Estimates, from a fitted model

# ML-estimated bulk modulus [GPa]; ML-estimated thermal conductivity [W/(m K)]; ML-estimated highest phonon frequency [cm⁻¹]
CoBe22 | 132 65 831
Gd3Si2 | 65 2.3 277
SrB4S7 | 65 2.7 780
erbium orthoniobate | 180 2.9 816
Cs2SCl6 | 13.3 0.67 380
SiCrO3 | 102 4.9 1006
GeHoIr | 150 9 243
Mg7Cr | 43.6 23 301
SnSb2 | 43.7 14 140
Cu2.7Mg0.3N0.98O0.05 | 120 3.0 632
Sc8La3Te4 | 57 6.2 222
SnMgSb2 | 43.9 4.0 263
Ba0.85Eu0.15Al4 | 56 16 348
SrBH5 (space group Pna2_1) | 29.9 2.5 2454
FeMg2 | 61 19 311
Ca2HI5 | 12.2 0.9 801
K24N136 | 18.7 2.4 2159
Rb3BH6 | 13.1 1.2 2231
Na2CsSi17 | 79 12 515
Y0.2Al0.8N | 168 5.2 824
CrPbO2Cl | 62 1.7 653
Ta3Hf6Ho3Ge2O28 | 196 2.1 834
TiK4S4 | 20.1 1.2 432
RhNO3 | 57 8 1240
Al0.5Sb0.5C0.94 | 153 100 834
Nb0.135Ta0.015Ti0.84Cr2.01 | 191 31 406
Tm3SrK4F15 | 47.9 1.6 488
SrIn2(SiO4)2 | 100 2.4 1007
RuAg5O4 | 99 1.4 562
Zn3Dy2Ge6 | 81 12 247
VBaRbN2O9 | 29.3 1.1 1478
ScF2 | 87 7.9 450